Estimated by a model fitted to DFT

Crystal, System, Theory, Remark, Result
silicon, first-neighbour pair formed by Cr at an interstitial site and the Mn_i defect, ML-HSE06, shallow levels aren't counted, E(+2/+1) − E_VBM 0.37 eV
sinoite (Si2N2O), P in place of one O atom paired with substitutional S on the N sublattice, surrogate HSE06, -, binding energy (positive if they attract) (P_O(-1) + S_N(-1) → P_O–S_N(-2)) -0.1 eV